Rough figures, taken from calculations and perturbed at random

When Se substituting for Si paired with a single Bi atom replacing Si at nearest-neighbour distance in silicon is calculated with approximate HSE06, the +1/0 ionization level above the VBM is 0.58 eV.
When interstitial Au diffusion in Ge in Fd-3m (diamond-cubic, charge +1) is calculated with approximate HSE06, the migration barrier (in all three dimensions) is 0.24 eV.
We ran approximate HSE06 on a nearest-neighbor pair of Ga substituting for Ge and Ga substituting for Ge in tetragonal GeO2 and found that its stabilization energy of the pair in Ga_Ge(-1) + Ga_Ge(-1) → Ga_Ge–Ga_Ge(-2) is -0.3 eV.
We ran approximate HSE06 on an In atom occupying a Zn site paired with a missing Zn atom in wurtzite ZnO in P63mc and found that its pair binding energy at total charge -1 is 1.54 eV.
When the 1NN complex of N at a site normally held by O with the N_O substitutional defect in anatase TiO2 in I41/amd is calculated with approximate HSE06 (remark: a level of N_O–N_O may be missing), the neutral binding energy is 1.65 eV.
When one N atom in place of a host O atom in the first coordination shell of F at an interstitial site in monoclinic HfO2 is calculated with approximate HSE06 (remark: N_O–F_i(+3) can rearrange into a lower defect; the host may rearrange around N_O–F_i(+3); N_O–F_i(+2) can rearrange into a lower defect; the host may rearrange around N_O–F_i(+2); N_O–F_i can rearrange into a lower defect), the transition level above valence band (+3/+2) is 1.51 eV.
When F on C's site next to vanadium (V, which isn't a vacancy) on Si's site in 4H-SiC in P63mc is calculated with approximate DFT-HSE06, the Eb for (F_C-vanadium_Si)^••• from F_C^••• + vanadium_Si^× (positive if bound) is 0.45 eV.
When a complex of the O vacancy and a vacant O site in α-quartz SiO2 in P3221 is calculated with approximate HSE06 (remark: v_O–v_O(+2) may not be converged), the binding energy for v_O(0) + v_O(+2) → v_O–v_O(+2) is 1.31 eV.
We ran approximate HSE06 on a complex of substitutional chlorine on the tellurium sublattice and an In_Cd substitution in zinc-blende CdTe in F-43m and found that its binding energy evaluated at the valence band's top is -0.15 eV.
We ran approximate HSE06 on Al on Sc's site next to a vacancy of Sc in bixbyite Sc2O3 (remark: the host may rearrange around Al_Sc–v_Sc(+1)) and found that its E_C − ε(+1/0) is 4.74 eV.
We ran approximate r2SCAN on the +1 state of Cu interstitial in ZrO2 in P21/c (monoclinic) and found that its activation energy for migration (within the (1 0 0) plane) is 1.58 eV.
When the As_N-O_N pair in hexagonal GaN is calculated with approximate HSE06, the binding energy in the neutral charge state is 0.5 eV.
We ran approximate HSE06 on C on Al's site next to Y on Al's site in α-Al2O3 (remark: C_Al–Y_Al(-3) can rearrange into a lower defect; C_Al–Y_Al(-3) is lower with its parts further apart; C_Al–Y_Al(-3) has rearranged away from the named sites; C_Al–Y_Al(-4) has rearranged away from the named sites; the host may rearrange around C_Al–Y_Al(-4)) and found that its thermodynamic -3/-4 level above the valence band is 6.29 eV.
When a complex of C in place of one O atom and a C atom occupying an O site in Hf0.5Zr0.5O2 in hafnia's polar orthorhombic form, with Hf and Zr in alternate (001) planes is calculated with approximate HSE06 (remark: a level of C_O–C_O may be missing), the ε(+2/0) − E_V is 2.95 eV.
We ran approximate HSE06 on a single C interstitial as a nearest neighbour of the B_C substitutional defect in diamond and found that its ε(-1/-2) − E_V is 4.86 eV.
We ran approximate HSE06 on Ga substituting for As immediately neighbouring substitutional Te on the As site in zinc-blende GaAs and found that its binding energy with pair and constituents neutral is 1.37 eV.